Surrogate-model predictions

ML-predicted r²SCAN+rVV10 predicts that P63/mmc Nb2AlC(0001) on P4/mmm NbIr(100) has a work of separation of 5.61 J/m².